crystal & space group & functional & low-frequency dielectric constant \\
\hline
indium lead oxide (In2Pb2O7) & Fd-3m, cubic & ML-DFT-r2SCAN & 24.2 \\
cesium manganese zirconium fluoride (CsMnZrF7) & Cmcm, orthorhombic & ML-PBEsol+U & 9.7 \\
Zn2TeS & I-42d, tetragonal & ML-DFT-r2SCAN & 9.8 \\
barium strontium telluride (BaSr4Te5) & P21/m, monoclinic & ML-r²SCAN+rVV10 & 10.6 \\
Cu2SiTe3 & Cc, monoclinic & ML-r²SCANh & 13.8 \\
neodymium cadmium telluride (Nd2CdTe4) & P312, trigonal & ML-r²SCAN and r²SCAN+rVV10 & 18.5 \\
Sr2SnSe4 & Ama2 & ML-r²SCAN and r²SCAN+rVV10 & 11.7 \\
chromium molybdenum fluoride (CrMoF6) & R-3, rhombohedral & ML-r²SCAN+U and HSE06 & 5.11 \\
radium zirconium molybdenum oxide (Ra2ZrMoO6) & F-43m, cubic & ML-r²SCAN+U and HSE06 & 30.3 \\
manganese oxide (Mn7O8) & Fm-3m, cubic & ML-r²SCAN+U and HSE06 & 13.4 \\
Sr4B6O12Se & I-43m, cubic & ML-DFT-r2SCAN & 9.3 \\
CaSiP2O8 & C2/m, monoclinic & ML-DFT-r2SCAN & 8.9 \\
potassium nickel chromium fluoride (KNiCrF6) & P-31c, trigonal & ML-r²SCAN+U and HSE06 & 4.79 \\
MgCdS2 & P-4m2 & ML-DFT-r2SCAN & 7.5 \\
C4O2S4 & P21/c, monoclinic & ML-DFT-r2SCAN & 4.49 \\
cesium lithium oxide (Cs2Li4O3) & I4/mmm, tetragonal & ML-DFT-r2SCAN & 11.2 \\
C26H18N4 & P-1 & ML-DFT-PBEsol & 4.23 \\
calcium erbium telluride (CaEr2Te4) & P2/m, monoclinic & ML-r²SCANh & 14.0 \\
NiLa4Si5O18 & P1, triclinic & ML-DFT-r2SCAN & 12.0 \\
ScLaGe2O7 & C2, monoclinic & ML-DFT-r2SCAN & 12.6 \\
Li2CrS2O8 & P21/c, monoclinic & ML-r²SCAN+U and HSE06 & 5.61 \\
Gd3B5O12 & Ia-3d & ML-HSE06+D3 & 11.0 \\
cesium potassium francium fluoride (Cs2KFrF6) & Fm-3m, cubic & ML-r²SCAN and HSE06 & 8.6 \\
Nb4Sr3Te3C4O30 & Pm, monoclinic & ML-PBEsol+U & 21.2 \\